Compound & Symmetry & System & Theory & ΔE_f without atomic relaxation [eV] \\
\hline
monoclinic SrLaCuSbO6 & Pc & neutral La vacancy, in the lanthanum-rich limit & ML-DFT (r2SCAN) & 14 \\
orthorhombic iron diboride & Pmmn & neutral B vacancy, in the boron-rich limit & ML-DFT (r2SCAN) & 1.2 \\
hexagonal ordered Hf0.5Ti0.5B2 & P6/mmm & neutral Hf vacancy, in the hafnium-rich limit & ML-DFT (r2SCAN) & 6 \\
cubic Mn3Mo & Fm-3m & neutral Mo vacancy, in the molybdenum-rich limit & ML-DFT (r2SCAN) & 1.9 \\
Cd4SSe3 & P-43m & neutral S vacancy, S-rich & ML-r2SCAN+rVV10 & 3.7 \\
monoclinic La2AuAs2O & C2/m & neutral O vacancy, in the oxygen-rich limit & ML-DFT (r2SCAN) & 7 \\
trigonal Ni5Si & P-3m1 & neutral Ni vacancy, in the nickel-rich limit & ML-DFT (r2SCAN) & 1.2 \\
CaPt2Ge2 & I4/mmm & neutral Ca vacancy, Ca-rich & ML-DFT (r2SCAN) & 3.5 \\
orthorhombic Ti4SiC2 & Cmcm & neutral Si vacancy, in the silicon-rich limit & ML-DFT (r2SCAN) & 3.1 \\
hexagonal La5Al22Fe3P3Ru2 & P-6m2 & neutral P vacancy, in the phosphorus-rich limit & ML-DFT (r2SCAN) & 3.1 \\
tetragonal BaGaAlSe4 & P4/nbm & neutral Ga vacancy, in the gallium-rich limit & ML-r2SCAN+rVV10 & 5.1 \\
triclinic C4H7ON & P-1 & neutral C vacancy, in the carbon-rich limit & ML-r2SCAN+rVV10 & 7 \\